Surrogate-model predictions

| crystal | theory | remark | ideal work of separation (W$_{sep}$) [J/m^2] |
|---|---|---|---|
| Nb$_{2}$C(011) [Pnma]/CaZrO$_{3}$(010) [Pnma] stack | ML-estimated r2SCAN+rVV10 | this method failed a lab check: work of separation | 2.22 |